# Learned estimates of DFT results for possibly hypothetical materials (not calculations)

compound & functional & remark & work of separation (WoS) [J m-2] \\
\hline
Hf-terminated SrHfO3(101) with a Cu(111) overlayer & ML-r2SCAN+rVV10 & this method failed a lab check & 1.23 \\